# Estimates from a network trained on simulations for real and hypothetical materials (not simulated directly)

## amorphous Mo67P20Sr13 oxide
ML-r2SCAN with HSE06's shift results
remark: a learned potential made the glass; this method failed a lab check
predicted Tauc gap: 4.11 eV

## amorphous Ge13Sb9Se78
ML-r2SCAN+rVV10 results
remark: a learned potential made the glass
ΔE_form: -0.08 eV atom⁻¹

## Ta8Si5 (space group C2/c)
ML-GGA-PBEsol results
predicted band gap: 0.00 eV

## SbScS2 (space group P2_1/m), (11-1)-oriented surface
ML-r2SCAN+rVV10 results
surface energy σ: 0.48 J m-2

## Al5P3Te3 (space group Cc), (011) surface
ML-r²SCAN results
H adsorption energy (r2SCAN): -0.10 eV

## Ta in Au at 400 K
ML-r²SCAN results
segregation free energy at grain boundaries (ΔF_seg): -0.19 eV

## Ba12Ru3VO28 (space group P1)
ML-r²SCAN results
shear modulus: 27.9 GPa

## Li6BaNi7O16 (space group P-1), (011) surface
an ML model of the study of adsorption in HSE06+D4 (starting from r2SCAN's structures) results
adsorption energy ΔE_S calculated with HSE06+D4: -0.17 eV

## amorphous K40Sn31Ag29 oxide
ML-r²SCAN results
remark: a learned potential made the glass
total dielectric constant (electronic + ionic): 12.3

## Na2InAlSe4 (space group I-42m), Al migration by the vacancy mechanism, charge: 1, path: the easiest
ML-r2SCAN on a learned potential's paths results
migration barrier: 1.09 eV

## La3Mg2Au3Tl (space group Amm2)
ML-r²SCAN results
predicted band gap: 0.00 eV

## tetragonal MgAs4(101)/trigonal CaMg2As2(0001)
ML-r2SCAN+rVV10 with HSE06 band edges results
VBO (MgAs4 relative to CaMg2As2): -0.19 eV